Estimated by a model fitted to DFT

With estimated HSE06, we obtain for the nearest-neighbour configuration of the Cl-on-C substitution and Sc on the Si sublattice in 4H-SiC a fixed-charge binding energy for Cl_C(+2) + Sc_Si(-1) → Cl_C–Sc_Si(+1) of 1.81 eV.
With ML-HSE06, we obtain for an interstitial Cu atom next to the Na_Zn substitutional defect in sphalerite (ZnS) an association energy for Na_Zn(-1) + Cu_i(+2) → Na_Zn–Cu_i(+1) of 1.18 eV.
Calculations on O on C's site next to interstitial vanadium (V, which isn't a vacancy) in C [Fd-3m] with surrogate HSE06 yield an association energy (neutral defects, positive = bound) of 5.27 eV.
Calculations on Mn at a Zn site beside Al in place of one Zn atom in crystalline InGaZnO4, with Ga and Zn ordered in rows with surrogate HSE06 yield a E_B (neutral) of 0.05 eV.
With estimated HSE06, we obtain for lithium substituting for beryllium paired with an iron interstitial in α-BeO a pair binding energy (Li_Be(-1) + Fe_i(-2) → Li_Be–Fe_i(-3)) of -0.7 eV.
With surrogate HSE06, we obtain for one S atom in place of a host O atom and substitutional Ti on the Zn site side by side in wurtzite ZnO a binding energy of the neutral pair of -0.08 eV.
Calculations on As at a site normally held by Si with the Pd_Si substitutional defect as its nearest neighbour in diamond cubic Si [Fd-3m] with surrogate HSE06 yield a complex binding energy with E_F at mid-gap of 0.49 eV.
Calculations on Cu substituting for Hf as a nearest neighbour of a single Y atom replacing Hf in monoclinic HfO2 with ML-predicted HSE06 yield a binding energy of the complex formed via Cu_Hf(+1) + Y_Hf(0) → Cu_Hf–Y_Hf(+1) of 0.98 eV.
Calculations on Mo on Ga's site next to interstitial Ga in β-Ga2O3 with surrogate HSE06 yield a fixed-charge binding energy (q = +1) of 0.74 eV.
Calculations on the Sn_W-Se_i pair in 2H-WSe2 with ML-estimated HSE06 yield a binding energy of the -1 complex of 0 eV.
Calculations on As substituting for Hf paired with a C atom occupying an O site in HfZrO4 [Pc] (an ordered alloy) with ML-HSE06 yield a pair binding energy (As_Hf(+1) + C_O(+4) → As_Hf–C_O(+5)) of 1.79 eV.
Calculations on a nearest-neighbor pair of a sodium atom occupying a gallium site and lutetium in place of one gallium atom in hexagonal GaN with ML-predicted HSE06 yield a binding energy with the Fermi level at mid-gap of 0.02 eV.
Calculations on substitutional Si on the O sublattice beside substitutional Ge on the Ti sublattice in rutile TiO2 [P42/mnm] with ML-predicted HSE06 yield an energy lowering upon pairing, Ge_Ti(0) + Si_O(+2) → Ge_Ti–Si_O(+2) of 0.66 eV.
Calculations on a vacant Ca site beside O on the F site in fluorite CaF2 with ML-estimated HSE06 yield a neutral-state association energy of 3.13 eV.
Calculations on Al at a Si site next to a Sn_Si substitution in β-Si3N4 [P63/m] with surrogate HSE06 yield a stabilization energy of the pair in Al_Si(-1) + Sn_Si(0) → Al_Si–Sn_Si(-1) of -0.09 eV.
Calculations on a Cl atom at an interstitial site beside substitutional C on the O sublattice in θ-Al2O3 with estimated HSE06 yield a binding energy (positive if they attract) (C_O(0) + Cl_i(+1) → C_O–Cl_i(+1)) of 2.58 eV.
With ML-predicted HSE06, we obtain for the B_Mg-Ca_Mg pair in MgO [Fm-3m] a binding energy of the pair in charge state 0 of 0.32 eV.
With ML-predicted HSE06, we obtain for Ag on B's site next to Ge on B's site in BN [F-43m] a charge-conserving binding energy for Ag_B(-1) + Ge_B(+1) → Ag_B–Ge_B(0) of 0.77 eV.
With surrogate HSE06, we obtain for substitutional iodine on the germanium sublattice next to nitrogen on the germanium site in germanium a complex binding energy with E_F at mid-gap of 2.35 eV.
Calculations on Bi on Si's site next to Cu on Si's site in SiGe, ordered as zinc blende (the real alloy is random) with ML-HSE06 yield a pair binding energy at total charge -1 of 0.64 eV.
Calculations on Re on Zn's site next to interstitial H in zinc-blende ZnSe with ML-predicted HSE06 yield a pair binding energy at total charge +1 of 0.62 eV.
With surrogate HSE06, we obtain for one Zr atom in place of a host Ga atom paired with Mg at a site normally held by Ga at nearest-neighbour distance in zinc-blende GaAs a charge-neutral pair binding energy of 1.65 eV.
With ML-estimated HSE06, we obtain for the Hf_Mo-V_Mo complex in bulk 2H-MoS2 an energy released by the reaction Hf_Mo(-2) + v_Mo(-1) → Hf_Mo–v_Mo(-3) of 0.18 eV.
With estimated HSE06, we obtain for a Ni atom at an interstitial site beside a C atom occupying an In site in zinc-blende InP an energy gain upon C_In(-1) + Ni_i(0) → C_In–Ni_i(-1) of 0.96 eV.